Machine-learning estimates, not calculations

Calculations on a L12 ScRh3(100)/hexagonal NbSi2(10-10) junction with surrogate r2SCAN+rVV10 yield a W_sep of 5.35 J/m².
With surrogate r2SCAN+rVV10, we obtain for an α-ThSiO4(100)/orthorhombic Ag3PS4(100) junction a W_sep of 0.78 J/m².